Surrogate-model predictions

{"compound": "cubic Mo3Ga(100) covered by cubic Mo(100)", "method": "ML-estimated r2SCAN+rVV10", "work of separation [J/m²]": 5.1}
{"compound": "orthorhombic SiSe2(110) covered by monoclinic La2Si2O7(001)", "method": "ML-estimated r2SCAN+rVV10", "work of separation [J/m²]": 0.31}
{"compound": "tetragonal NbP(001) covered by hexagonal TiB2(10-12)", "method": "ML-estimated r2SCAN+rVV10", "work of separation [J/m²]": 3.94}
{"compound": "tetragonal Ti5Si4(001) covered by orthorhombic VB(010)", "method": "ML-estimated r2SCAN+rVV10", "work of separation [J/m²]": 4.88}
{"compound": "cubic YIr2(100) covered by hexagonal NbB2(0001)", "method": "ML-estimated r2SCAN+rVV10", "work of separation [J/m²]": 4.86}
{"compound": "cubic NaCl(110) covered by cubic Li2S(110)", "method": "ML-estimated r2SCAN+rVV10", "work of separation [J/m²]": 0.78}
{"compound": "Pm-3m ThTe(110) on P-6m2 MoP(10-10)", "method": "ML-estimated r2SCAN+rVV10", "work of separation [J/m²]": 2.76}
{"compound": "cubic HfRu(110) covered by cubic Ir(111)", "method": "ML-estimated r2SCAN+rVV10", "work of separation [J/m²]": 5.2}